ML-r²SCAN and HSE06 predicts that KAc3Zr6O17 (space group P-1) has a high-frequency dielectric constant of 3.74.
ML-r2SCAN predicts that Ag6SnTe4S3 (space group P1) has a high-frequency dielectric constant of 12.2.